Machine-learning estimates, not calculations

Formula & Space group & Case & Theory & Migration barrier [eV] \\
\hline
ZrO2 & P42/nmc & migration of interstitial Pd, tetragonal, charge 0 & ML-HSE06 & 1.49 \\